Machine-learning estimates, not calculations

| formula | symmetry | system | method | result |
|---|---|---|---|---|
| zinc-blende GaP | - | vacancy of P next to interstitial Li | ML-predicted HSE06 | binding energy evaluated at the conduction band's bottom 1.86 eV |
| wurtzite ZnO | - | La in place of one Zn atom beside a C_O substitution | estimated HSE06 | pair binding energy (C_O(+2) + La_Zn(+1) → C_O–La_Zn(+3)) -0.44 eV |
| monoclinic HfO2 | - | yttrium at a hafnium site paired with a nitrogen atom at an interstitial site | estimated HSE06 | pair binding energy at total charge +2 1.08 eV |
| Cu2O | Pn-3m | complex of Be replacing a Cu atom and Si at a Cu site | ML-estimated HSE06 | binding energy (positive if they attract) (Be_Cu(+1) + Si_Cu(+1) → Be_Cu–Si_Cu(+2)) -0.26 eV |